According to ML-r2SCAN, melt-quenched amorphous Ga0.09Ge0.54Te0.2S0.17 (remark: a learned potential made the glass) has a static dielectric constant ε0 of 22.8.
At the ML-r2SCAN+rVV10 level, La(111) on ReO3(110) (rhenium trioxide structure) (remark: this method failed a lab check) shows a reversible work per unit area to separate the interface into two free surfaces of 4.30 J m-2.
At the ML-r2SCAN+rVV10 level, In and Sn on each other's sites in HgIn2N4Sn (I-42m) (charge: 0) shows a swap energy ΔE_swap for two nearby atoms of 0.17 eV.
At the ML-r2SCAN on a learned potential's paths level, strontium vacancy (V_Sr) diffusion in O3SrTi (C2/c) (ion charge: 2, path: the easiest) shows a migration energy ΔEm of 1.67 eV.
According to ML-r2SCAN, Ta and Ti on each other's sites in BiTaTi4 (P-1) (charge: 0) has a swap energy ΔE_swap for two nearby atoms of 0.03 eV.
At the ML-r2SCAN+rVV10 level, a (11-22) slab of Ag3K2S3 (P6_3/mcm) shows a work function φ of 4.18 eV.
At the ML-r2SCAN level, GaGdMoV3W2 (R3m) shows an intrinsic resistivity at 300 K of 60 micro-ohm cm.
At the ML-HSE06 level, Lu2MnO4 (Fd-3m) shows a formation energy per atom of -3.15 eV atom⁻¹.